Machine-learning estimates, not calculations

film of P4/mmm PdHg(110) on P6/mmm YCo$_{5}$(10-10) by ML-predicted r²SCAN+rVV10 => work of separation 2.79 J/m²